Surrogate-model predictions for materials that may not exist.

We ran ML-r²SCAN on Co4Tc4Ni5Ru6Rh5 (space group R-3m) and found that its estimated energy gap is 0.00 eV.
We ran ML-HSE on Ba3MgO4 (space group Pmmm) and found that its ε∞ is 3.76.
We ran ML-r2SCAN+rVV10 with HSE06 band edges on Amm2 BaTiO3(100) on I-42d CdSiAs2(110) and found that its band offset VBM(film) − VBM(substrate) is -2.68 eV.
We ran ML-r2SCAN+rVV10 with HSE06 band edges on ZrNCl monolayer on an AuAl2 (111) electrode (remark: this method failed a lab check) and found that its Schottky barrier to the conduction band is 0.11 eV.
When Ge3Bi10O5 (space group C2/m) is calculated with ML-r²SCAN, the estimated energy gap is 0.00 eV.
When Hf2Sc3Ta2V3W6 (space group R3) is calculated with ML-r²SCAN, the formation energy from the elements is 0.05 eV atom⁻¹.
We ran ML-r²SCAN on Mo7SiS16 (20-1) (space group Cm) and found that its VBM depth below vacuum is 5.55 eV.
We ran ML-HSE on Sr2LaRuO6 (01-12) (space group R-3) (from the bulk band edges) and found that its VBM depth below vacuum is 4.47 eV.
When MgZnSiO4 (space group Imma) is calculated with ML-r²SCAN, the static dielectric constant κ is 9.7.
When NaCa2BiTi4O12 (space group I-4) is calculated with ML-r²SCAN (remark: without LO-TO splitting), the highest-frequency Γ mode without LO–TO splitting is 796 1/cm.
We ran ML-DD-r2SCANH on LiMgScF6 (space group P42nm) and found that its estimated energy gap is 11.26 eV.
When Zn2In2Te5 (2L) is calculated with ML-r2SCAN+rVV10 (remark: this method failed a lab check), the interfacial work of separation is 0.308 J/m^2.